Estimated by a model fitted to DFT

Q: What does ML-HSE06 give for a fluorine atom occupying a carbon site paired with platinum on the silicon site in 4H-SiC?
A: The energy released by the reaction F_C(+1) + Pt_Si(0) → F_C–Pt_Si(+1) is 3.03 eV.

Q: What does ML-predicted HSE06 give for a complex of a Be_Hf substitution and a H_i interstitial in monoclinic HfO2?
A: The binding energy for E_F pinned at the host's own trapped hole's level is 0.27 eV.

Q: What does surrogate HSE06 give for a Li atom at an interstitial site beside the Ti vacancy in tetragonal SrTiO3 (remark: shallow levels aren't counted)?
A: The transition level above valence band (+1/-3) is 1.17 eV.

Q: What does ML-estimated HSE06 give for a nearest-neighbor pair of interstitial Ni and a N atom occupying an O site in rutile SnO2 (remark: shallow levels aren't counted)?
A: The +5/+3 level, VBM-referenced is 0.04 eV.

Q: What does ML-r2SCAN give for magnesium migration by the interstitial mechanism in Al2O3 [C2/m] (θ-phase, charge 0)?
A: The migration barrier is 0.53 eV.

Task: estimate the surrogate r2SCAN result for Pd on interstitial sites, q = +2 in LaAlO3 [R-3c] (rhombohedral).
Answer: long-range migration barrier 2.59 eV

Q: What does estimated HSE06 give for B on the Ga site paired with substitutional Zr on the Ga sublattice in wurtzite GaN [P63mc]?
A: The neutral-state association energy is 0.16 eV.

Q: What does ML-predicted HSE06 give for interstitial Be next to interstitial Fe in hexagonal La2O3?
A: The energy lowering upon pairing, Be_i(+2) + Fe_i(0) → Be_i–Fe_i(+2) is 0.37 eV.

Q: What does ML-estimated HSE06 give for the first-neighbour pair formed by one As atom in place of a host O atom and Al at a site normally held by Si in zircon, ZrSiO4 (remark: shallow levels aren't counted)?
A: The +2/+1 thermodynamic level (from VBM) is 2.28 eV.

Task: estimate the ML-r2SCAN result for the -1 state of I_int in LiTaO3 (rhombohedral).
Answer: activation energy for migration 1.1 eV

Q: What does ML-estimated r2SCAN give for interstitial Sb diffusion in TiO2 [I41/amd] (anatase, charge -1)?
A: The kinetic barrier to long-range diffusion is 1.05 eV.

Task: estimate the ML-estimated HSE06 result for the nearest-neighbour pair of one Hf atom in place of a host Mg atom and one Ti atom in place of a host Mg atom in rock-salt MgO.
Answer: binding energy (positive if they attract) (Hf_Mg(+2) + Ti_Mg(+2) → Hf_Mg–Ti_Mg(+4)) -1.68 eV